Estimates, from a fitted model

# ML-estimated band gap [eV]; ML-estimated coefficient of thermal conductivity [W/mK]; ML-estimated static dielectric constant; ML-estimated volume per atom [Å³]; ML-estimated energy of formation [eV/atom]
Cu$_{1.97}$Mg$_{0.98}$Sn$_{0.09}$Si$_{0.744}$Ge$_{0.186}$Te$_4$ = 1.27 1.97 12 27.5 -0.36
Al$_{0.83}$Mn$_{0.17}$N = 4.49 13.2 10 10.85 -1.45
KNdO$_2$ = 5.07 4.03 14 17.65 -2.93
Si$_{0.8}$Sn$_{0.2}$C = 2.38 80 11 11.31 -0.17
Na$_{3.6}$Cs$_{0.4}$MgGe$_2$Se$_6$ = 2.48 0.66 10 25.9 -1.05
Co$_3$(AsO$_4$)$_2$·8H$_2$O = 3.42 1.75 7.4 8.58 -1.17
GaNd$_3$OS$_5$ = 2.47 1.64 19 20.9 -2.28
BaFInS = 2.04 1.54 20 24.5 -2.29
LiCr$_{0.05}$Ti$_{0.95}$Cu$_3$Se$_4$ = 1.74 2.03 9 20.7 -0.76
Co$_2$Cu$_3$NaO$_6$ = 1.15 3.76 11 10.36 -1.12
Fe$_{0.24}$Al$_{3.76}$Gd$_2$O$_9$ (Pbam, #55) = 3.92 5.9 12 10.84 -3.53
YAgGe$_{0.97}$Nb$_{0.03}$S$_4$ = 2.48 0.98 12 22.1 -1.10
AlCs$_2$CuS$_4$ = 2.34 0.79 7.4 29.1 -1.19
Mn$_2$In$_{1.25}$Al$_{0.75}$O$_7$ = 2.01 4.09 17 10.24 -2.13
Lu$_2$O$_5$Ti = 3.97 4.33 14 13.29 -3.69
LiSeH = 3.94 3.58 5.9 17.91 -0.73